Estimates, from a fitted model

# ML-estimated characteristic Debye temperature [kelvins]; ML-estimated Young's modulus [GPa]; ML-estimated bulk modulus [GPa]
Mn4AlMoC2 | 530, 242, 161
Bi2GaRu | 176, 77, 78
V0.31Ta0.69 | 257, 144, 187
Fe2Sb8Mo4 | 295, 155, 114
Zr3Mn4Si1.6Sb2.4 | 379, 178, 112
Y2Zn3Se6 | 239, 65, 49.5
YB2Ir2C | 342, 191, 240
P0.98N0.02 | 308, 47.2, 24.6